* Cr7Si5Ni3Ge2 [Pmma]: ML-DFT (r2SCAN) predicted band-gap energy 0.00 eV
* Li2ZnSiSe4 [Pmn2_1], single Li ↔ Zn site swap, charge: 0: ML-DFT (r2SCAN) site-exchange energy for two neighboring atoms 0.39 eV